{"formula": "junction between SrZr₀.₇₅Ti₀.₂₅O₃ and Ba₀.₅Pb₀.₅HfO₃ grown on Ba₀.₅Pb₀.₅HfO₃(001)", "xc": "an ML model of a dielectric-dependent hybrid + spin-orbit coupling", "remark": "this method failed a lab check", "conduction band offset of the second layer with respect to the first layer [eV]": 0.41}
{"formula": "amorphous Ge0.9Hf0.1O1.22N0.52 on Ge", "xc": "ML-r2SCAN with hybrid band edges", "remark": "a learned potential made the glass; this method failed a lab check", "conduction band offset of the insulator with respect to the semiconductor [eV]": 1.21}
{"formula": "NiBaSb₂", "sg": "P2₁/m", "xc": "ML-r²SCAN", "predicted energy gap [eV]": 0.00}
{"formula": "MoSi on amorphous Al2O3", "xc": "ML-r²SCAN", "remark": "a learned potential made the glass; this method failed a lab check", "gate electrode EWF [eV]": 4.20}